Machine-learning estimates, not calculations

[estimated HSE06] wurtzite GaN (P63mc), single Mg atom replacing Ga directly beside the Ti_Ga substitutional defect: binding energy associated with Mg_Ga(-1) + Ti_Ga(+1) → Mg_Ga–Ti_Ga(0) = 0.6 eV